Output of a DFT surrogate for possibly hypothetical materials (not simulated directly):

ML-r2SCAN meta-GGA gives rhombohedral Ba3 Bi6 La16 Pb3 [R-3m, No. 166] a shear modulus of 21.0 GPa.
ML-r2SCAN+rVV10 predicts that amorphous As11Zr8Te81 (remark: a learned potential made the glass) has a density of 5.55 g/cm³.
ML-r2SCAN meta-GGA predicts that LaS/SiGe(001) has an interface energy of 0.72 J/m².
ML-RPBE gives the orthorhombic C6 Cu1 Mg1 N1 Ti8 (100) surface [Pmmn, No. 59] an adsorption energy of CO by RPBE of -1.95 eV.
ML-HSE06 hybrid DFT predicts that F on Se's site in Pa2Se5 [Pbcn] (remark: further charges may be stable) has a transition level above valence band (+1/0) of 0.96 eV.
ML-r2SCAN meta-GGA gives RhO2/AlGaN2(10-10) an interface energy of -0.96 J/m².
ML-r2SCAN meta-GGA predicts that the (0001) surface of CaRh6Ge4 [R-3m] has a work function of 3.29 eV.
ML-r2SCAN meta-GGA gives the crystalline Hf3NbN4/amorphous Al2O3 interface, with 7 O/nm² at the interface (remark: a learned potential made the glass) a unrelaxed work of separation of 4.44 J/m².